Machine-learning estimates, not calculations

Calculations on cubic Ag3PO4(110)/triclinic HfZrO4(001) [baddeleyite (001)] with ML-estimated r2SCAN+rVV10 yield a work of separation of 1.19 J/m².

Calculations on the rhombohedral trifluoride-structured AlF3(11−20)/Sb(0001) interface with ML-estimated r2SCAN+rVV10 (remark: this method failed a lab check: a work of adhesion's change between two substrates) yield a work of separation of 0.23 J/m².

With ML-estimated r2SCAN+rVV10, we obtain for the fluorite-structured ThO2(111)/Pt(111) interface (remark: this method failed a lab check: a work of adhesion's change between two substrates) a work of separation of 1.26 J/m².

With ML-estimated r2SCAN+rVV10, we obtain for half-Heusler TmNiSb(100)/cubic AgCl(100) a work of separation of 1.44 J/m².

With ML-estimated r2SCAN+rVV10, we obtain for monoclinic Nb6C5(021)/α-Mg3Sb2(10-11) (remark: this method failed a lab check: work of separation) a work of separation of 1.81 J/m².

With ML-estimated r2SCAN+rVV10, we obtain for trigonal Ta2C(01-11)/C-type Gd2O3(110) (remark: this method failed a lab check: work of separation) a work of separation of 2.42 J/m².

With ML-estimated r2SCAN+rVV10, we obtain for orthorhombic ZrTe5(010)/fluorite ThO2(111) (remark: this method failed a lab check: work of separation) a work of separation of 0.34 J/m².

Calculations on orthorhombic Ru2Si(010)/orthorhombic Ba2ZnSb2(011) with ML-estimated r2SCAN+rVV10 (remark: this method failed a lab check: work of separation) yield a work of separation of 1.9 J/m².

Calculations on cubic Ir(110)/L12 HfIr3(111) with ML-estimated r2SCAN+rVV10 yield a work of separation of 5.18 J/m².

With ML-estimated r2SCAN+rVV10, we obtain for CsCl-type NdHg(100)/B2 TiTc(111) a work of separation of 3.66 J/m².

Calculations on I4/mcm Ir3Si(110) on P63/mmc Ti(0001) with ML-estimated r2SCAN+rVV10 yield a work of separation of 6.7 J/m².

With ML-estimated r2SCAN+rVV10, we obtain for the orthorhombic perovskite-structured LaInO3(100)/Ce(001) interface (remark: this method failed a lab check: a work of adhesion's change between two substrates) a work of separation of 2.81 J/m².

With ML-estimated r2SCAN+rVV10, we obtain for CuZn(110) on VN(110) (rock salt structure) (remark: this method has passed no lab check, and failed one on pairs that react) a work of separation of 2.73 J/m².

Calculations on I4/mmm WSi2(001) on C2/m CoGe(100) with ML-estimated r2SCAN+rVV10 yield a work of separation of 3.29 J/m².

Calculations on α-SnWO4(010)/cubic AlAs(110) with ML-estimated r2SCAN+rVV10 yield a work of separation of 0.44 J/m².

With ML-estimated r2SCAN+rVV10, we obtain for cubic RhSi(110)/scheelite-type CaZnF4(101) (remark: this method failed a lab check: work of separation) a work of separation of 1.1 J/m².

With ML-estimated r2SCAN+rVV10, we obtain for Fm-3m Ni(100) on Fd-3m LaRh2(110) a work of separation of 3.41 J/m².

Calculations on P63/mmc ScAl3C3(0001) on P-3m1 Nd2O3(0001) with ML-estimated r2SCAN+rVV10 yield a work of separation of 1.66 J/m².

With ML-estimated r2SCAN+rVV10, we obtain for tetragonal ZrAl3(101)/rhombohedral RbTbS2(10-14) (remark: this method failed a lab check: work of separation) a work of separation of 1.07 J/m².

With ML-estimated r2SCAN+rVV10, we obtain for Pa-3 MgSe2(100) on P213 RuSi(100) a work of separation of 1.67 J/m².

With ML-estimated r2SCAN+rVV10, we obtain for trigonal Ta2C(10-10)/body-centered tetragonal In(101) a work of separation of 3 J/m².

With ML-estimated r2SCAN+rVV10, we obtain for rhombohedral Ni3Se2(10-11)/hexagonal LaCu2(10-11) a work of separation of 1.8 J/m².

Calculations on the B-ended aluminium diboride-structured NbB2(0001)/Sb(0001) interface with ML-estimated r2SCAN+rVV10 (remark: this method has passed no lab check, and failed one on pairs that react) yield a work of separation of 0.91 J/m².

With ML-estimated r2SCAN+rVV10, we obtain for AuCu3-type TmIn3(100)/α-Ta(110) a work of separation of 3.2 J/m².

With ML-estimated r2SCAN+rVV10, we obtain for ZrSi2-type HfGe2(021)/hexagonal CaAgAs(10-10) (remark: this method failed a lab check: work of separation) a work of separation of 1.62 J/m².

With ML-estimated r2SCAN+rVV10, we obtain for orthorhombic ScSi(111)/hexagonal Mg(0001) a work of separation of 1.56 J/m².

With ML-estimated r2SCAN+rVV10, we obtain for cubic ThN(100)/tetragonal MnPd(101) a work of separation of 2.38 J/m².

With ML-estimated r2SCAN+rVV10, we obtain for α-W(110)/tetragonal Zr2Ni(101) a work of separation of 4.32 J/m².

With ML-estimated r2SCAN+rVV10, we obtain for fcc Ac(111)/hexagonal ScTe(10-10) a work of separation of 1.06 J/m².

With ML-estimated r2SCAN+rVV10, we obtain for cubic HfB12(110)/TiSi2(010) (Cmcm) a work of separation of 4.25 J/m².

Calculations on the FeSi-structured CoSi(110)/K(110) interface with ML-estimated r2SCAN+rVV10 (remark: this method has passed no lab check, and failed one on pairs that react) yield a work of separation of 1.3 J/m².

With ML-estimated r2SCAN+rVV10, we obtain for cubic SrTl(110)/tetragonal CuGaS2(101) (remark: this method failed a lab check: work of separation) a work of separation of 1.46 J/m².